Estimates, from a fitted model

# ML-estimated band gap [eV]
Ho4Ti2Se3O7: 1.1
Ca0.8Sr0.2F2: 10.9
CsSmCdS3: 3.1
Ta0.21Hf0.5N0.79O1.5: 3.2
CsLu6.7Bi0.3Se11: 1.6
H2C4ClBrN2: 3.1
CuGa0.42In0.58Se2: 1.2
Cs4Zn3CdSnSe8: 2.3
Rb2CuC2: 3.0
Ag2.91Cl0.09O4: 1.3
Tl3As0.9P0.1Se3: 1.4
Be7SnN6: 3.8
Rb0.96Ag0.04InSe2: 2.4
GaBr2.85I0.15: 4.0
AlAs3N3F3Cl6: 4.0
Mg0.1Ca0.9NbNO2: 2.2